Machine-learning estimates, not calculations

{"formula": "cubic HoMg(110)/monoclinic Sr2B2O5(001) junction", "xc": "ML-estimated r²SCAN+rVV10", "remark": "this method failed a lab check: work of separation", "ideal work of separation [J m-2]": 1.36}
{"formula": "P4/nmm ZrSiSe(001) on Pm-3m CsBr(110)", "xc": "ML-estimated r²SCAN+rVV10", "remark": "this method failed a lab check: work of separation", "ideal work of separation [J m-2]": 0.27}
{"formula": "tetragonal TiAl(101)/cubic LiI(111) junction", "xc": "ML-estimated r²SCAN+rVV10", "remark": "this method failed a lab check: work of separation", "ideal work of separation [J m-2]": 0.61}
{"formula": "P4/mmm MnPd(110) on P-62m CaAgAs(10-10)", "xc": "ML-estimated r²SCAN+rVV10", "remark": "this method failed a lab check: work of separation", "ideal work of separation [J m-2]": 2.17}
{"formula": "tetragonal NbAs(001)/orthorhombic Ni2Si(101) junction", "xc": "ML-estimated r²SCAN+rVV10", "ideal work of separation [J m-2]": 4.47}
{"formula": "interface between Ag(111) and MoSi2(110) (molybdenum disilicide structure)", "xc": "ML-estimated r²SCAN+rVV10", "remark": "this method has passed no lab check, and failed one on pairs that react", "ideal work of separation [J m-2]": 2.23}
{"formula": "tetragonal YSi2(103)/hexagonal Ni3N(0001) junction", "xc": "ML-estimated r²SCAN+rVV10", "ideal work of separation [J m-2]": 3.68}
{"formula": "P-31c Ti6O(10-10) on Pnma Sr2Si(100)", "xc": "ML-estimated r²SCAN+rVV10", "remark": "this method failed a lab check: work of separation", "ideal work of separation [J m-2]": 1.84}
{"formula": "P63/mmc Ta2GaC(0001) on I41/amd YSi2(103)", "xc": "ML-estimated r²SCAN+rVV10", "ideal work of separation [J m-2]": 3.84}
{"formula": "tetragonal VNi3(001)/orthorhombic Ag3Sn(001) junction", "xc": "ML-estimated r²SCAN+rVV10", "ideal work of separation [J m-2]": 2.97}
{"formula": "rhombohedral SrCN2(01-12)/rhombohedral RbSmO2(10-14) junction", "xc": "ML-estimated r²SCAN+rVV10", "ideal work of separation [J m-2]": 0.67}
{"formula": "tetragonal Mo2B(101)/tetragonal TiGa3(001) junction", "xc": "ML-estimated r²SCAN+rVV10", "ideal work of separation [J m-2]": 4.19}
{"formula": "tetragonal Ta2Si(112)/orthorhombic Ga(001) junction", "xc": "ML-estimated r²SCAN+rVV10", "ideal work of separation [J m-2]": 3.26}
{"formula": "orthorhombic BaAg2(011)/monoclinic MoTe2(001) junction", "xc": "ML-estimated r²SCAN+rVV10", "ideal work of separation [J m-2]": 0.89}
{"formula": "trigonal PtTe2(0001)/rhombohedral RbHoSe2(11-20) junction", "xc": "ML-estimated r²SCAN+rVV10", "remark": "this method failed a lab check: work of separation", "ideal work of separation [J m-2]": 0.43}
{"formula": "Fm-3m PbS(111) on R-3m RbLaS2(0001)", "xc": "ML-estimated r²SCAN+rVV10", "ideal work of separation [J m-2]": 0.91}